| Formula | Space group | Method | Remark | Result |
|---|---|---|---|---|
| Cu7Mg7Mo16N25Ni3 (021) surface | Pm, No. 6 | ML-DFT-PBEsol | - | electron work function 4.18 eV |
| Nd0.6Al0.4O1.5/Si stack | - | ML-r2SCAN with hybrid band edges | a learned potential made the glass; this method failed a lab check; 4f levels left out | ΔEc (Nd0.6Al0.4O1.5 relative to Si) 1.88 eV |
| BaSi2Zn (100) surface | Pnma, No. 62 | ML-DFT-r2SCAN | - | surface energy σ 0.73 J m⁻² |
| amorphous SiO2/HfO2 with an oxide layer of 50% Sc and 50% Ge | - | ML-DFT-r2SCAN | a learned potential made the glass; this method failed a lab check; the HfO2 is largely crystalline | threshold-voltage change (ΔVTH) -0.084 V |